Estimates from a network trained on simulations for known or invented materials (not calculations):

When a TaN(10-10) [P-62m]/BaTe2(100) stack is calculated with ML-r2SCAN+rVV10, the interface dipole is -0.24 eV.